Machine-learning estimates for known or invented materials.

## SnBi2Pd2O9 (Cmc2_1)
ML-DFT-r2SCAN results
electronic polarizability volume: 31.1 Å³ per formula unit

## Y3CuO6 (P2/m)
ML-DFT-r2SCAN results
electronic polarizability volume: 17.6 Å³ per formula unit

## AuGaSe2 (I-42d)
ML-r2SCAN and r2SCAN+rVV10 results
electronic polarizability volume: 17.1 Å³ per formula unit

## Ra3MgZn2P3H2F (P-1)
ML-DFT-HSE06 results
electronic polarizability volume: 37.4 Å³ per formula unit